Approximate values from a learned model for possibly hypothetical materials (not calculations)

Fe$_{2}$(C$_{2}$N$_{4}$)(HPN$_{4}$)$_{2}$·4H$_{2}$O [P2$_{1}$/c] / ML-HSE06 / estimated band gap: 3.71 eV
YCoPb [F-43m] / ML-r2SCAN+rVV10 / shear modulus: 41.3 GPa
PdFeBa$_{2}$ [Amm2] / ML-r2SCAN / estimated band gap: 0.00 eV
Ni$_{7}$Ca$_{2}$B$_{3}$C$_{4}$ [P$\bar{3}$m1] / ML-r2SCAN / estimated band gap: 0.00 eV
MoGaSr$_{2}$O$_{6}$ [P2$_{1}$/c] / ML-r2SCAN+U / energy of formation: -2.67 eV per atom
non-crystalline SiO$_{2}$–Al$_{2}$O$_{3}$–Y$_{2}$O$_{3}$–TiO$_{2}$ (63.6 mol% SiO$_{2}$, 24 mol% Al$_{2}$O$_{3}$, 5.8 mol% Y$_{2}$O$_{3}$, 6.5 mol% TiO$_{2}$) / ML-HSE06 (remark: a learned potential made the glass) / estimated gap with tail states: 4.82 eV
non-crystalline Al$_{0.58}$Y$_{0.36}$Si$_{0.06}$O$_{0.61}$N$_{0.61}$ / ML-r2SCAN+rVV10 (remark: a learned potential made the glass) / density: 3.96 g/cm³
Pd$_{5}$CaP$_{2}$ [Immm] / ML-r2SCAN / plasma frequency: 3.40 eV
Tc$_{3}$Th$_{8}$Se$_{4}$S [R$\bar{3}$m], neutral technetium vacancy ($\mathrm{V_{Tc}}$), Tc-rich conditions / ML-r2SCAN+rVV10 / defect formation energy: 1.13 eV
Ga$_{2}$InAs$_{3}$ [Cc], iridium dopant on a gallium site ($\mathrm{Ir_{Ga}}$), in the growth environment that most promotes this defect / ML-r2SCAN+rVV10 with HSE06 band edges (remark: further charges may be stable) / formation energy with Fermi level in mid gap: 2.61 eV
4H SiC(0001)B on R-3m Ca2AsI(10-14) / ML-r2SCAN+rVV10 with HSE06 band edges / valence offset (film less substrate): -0.68 eV
Ag$_{2}$SO$_{3}$ [P2$_{1}$/c], cadmium dopant on a silver site ($\mathrm{Cd_{Ag}}$) / ML-r2SCAN with HSE06 band edges (remark: further charges may be stable) / transition level above valence band (0/-1): 2.42 eV
amorphous W67Cu23Hf10 / ML-r2SCAN (remark: a learned potential made the glass; the modulus is about 15% above a fully relaxed glass's) / Young's modulus: 174 GPa
Sn$_{3}$Y$_{5}$ [P6$_{3}$/mcm], neutral yttrium vacancy ($\mathrm{V_{Y}}$), Y-rich conditions / ML-r2SCAN / defect formation energy: 2.15 eV
Hf$_{15}$PN$_{8}$ [Imm2] / ML-r2SCAN / energy of formation: -1.41 eV per atom
Co$_{2}$Y [P3$_{1}$21] / ML-r2SCAN / plasma frequency: 2.07 eV